Output of a DFT surrogate (not calculations)

At the ML-r2SCAN+rVV10 level, the (11-20) surface of KGaAl2SnP4 in P63mc shows an ionization energy of 4.57 eV.
At the ML-HSE06 hybrid DFT level, Al on Zr's site in CaZr(PO4)2 in P-1 (remark: further charges may be stable) shows a transition level above valence band (0/-1) of 1.04 eV.
At the ML-r2SCAN meta-GGA level, Cs8NaCr3H18 in R3 shows a static dielectric constant of 8.0.
At the ML-r2SCAN+rVV10 with HSE06 band edges level, P-3m1 HfSe2(0001) on Fm-3m CaF2(111) shows a valence offset (film less substrate) of 3.69 eV.
At the ML-r2SCAN meta-GGA level, the neutral point defect V_Mg in ordered AuCd0.5Mg0.5 in P4/mmm (Mg-rich regime) shows a formation energy of 1.52 eV.
At the ML-r2SCAN meta-GGA level, non-crystalline B18.7Si14.4P2.9O64 (remark: a learned potential made the glass) shows a static dielectric constant of 3.68.
At the ML-HSE06 hybrid DFT level, Rb2NaAlCl6 in Fm-3m shows an estimated band gap of 5.85 eV.
At the ML-r2SCAN+rVV10 level, Sr9Sb4S15 in R3m (remark: without LO-TO splitting) shows a highest zone-center phonon frequency of 334 cm-1.
At the ML-r2SCAN+rVV10 level, C3Na3O3N2Br in P21/m shows a shear modulus of 15.7 GPa.
At the ML-r2SCAN meta-GGA level, a Pd5B2/InGaP2(001) stack shows an interface energy of 0.42 J/m².
According to an ML model of the study of a defect (r2SCAN+rVV10, against HSE06's band edges), the point defect Sc_Mg in MgBe2Te3 in Imm2 (remark: further charges may be stable) has a defect's formation energy in mid-gap, under the growth that favours it of 1.35 eV.
At the ML-HSE06 hybrid DFT level, Ba3HfSn6Pd6Pt2 in Pn-3m shows an estimated band gap of 0.00 eV.
At the ML-r2SCAN meta-GGA level, Ho2Si2O7 in P-1 shows a formation energy of -3.52 eV/atom.
At the ML-r2SCAN+rVV10 with HSE06 band edges level, a film of CaTe(100) [Fm-3m] on BaHI(001) [P4/nmm] shows a valence offset (film less substrate) of 1.33 eV.
At the ML-r2SCAN, quasi-harmonic to first order level, Nd2MoO4(SeO3)2 in P-1 shows a mean linear thermal expansion at 300 K by r2SCAN of 11.0 10⁻⁶/K.
At the ML-r2SCAN meta-GGA level, a crystalline W3ZrC4 electrode on a-HfSiO4, with 4.5 interfacial O atoms per nm² (remark: a learned potential made the glass; this method failed a lab check) shows an effective work function of 4.33 eV.
At the ML-r2SCAN+rVV10 level, the (10-11) face of Pr2TlTe in R-3m shows a work function of 2.97 eV.
At the ML-r2SCAN meta-GGA level, a TiRe/ZnTe(110) stack shows an interface energy of 0.68 J/m².
At the ML-r2SCAN meta-GGA level, SrPr2O4 in Pnma shows an electronic permittivity of 4.11.
According to ML-r2SCAN meta-GGA, BaZn2F6 in P-31m has a static dielectric constant of 8.3.
At the ML-r2SCAN meta-GGA level, AgGaSi2As4 in I-4 shows an estimated band gap of 0.72 eV.
At the ML-HSE06 hybrid DFT level, HoCo3O6 in C2/m shows an electronic permittivity of 4.96.
According to ML-r2SCAN+U, Sc/Zn site exchange in Zn2Sc3O8 in P-4 (charge: 0) has an energy to exchange two nearby atoms of 0.49 eV.
According to ML-r2SCAN meta-GGA, the (130) face of MgHf6As4 in Cmcm has an adsorption energy of H by r2SCAN of -1.25 eV.